Rb₃AsF₈ (space group P6₃mc) was studied in ML-r2SCAN shifted to the HSE06 gap, where its birefringence at 589 nm equals 0.0087.

Within ML-r2SCAN, intermetallic HfTa₅Mo₄ (space group P4/mmm) is found to have an average interband contribution to Im(ε) in the 800–2500 nm range of 46.2.

Mn2Ir (space group P4/mmm) was studied in ML-r2SCAN, where its figure of merit ρλ along the optimal transport axis equals 12.7 ×10⁻¹⁶ Ω m².

Within ML-r2SCAN+rVV10, LiAgCeBr₆ (lithium silver cerium bromide) (space group P3̄1c) is found to have a cohesion energy of 3.46 eV per atom.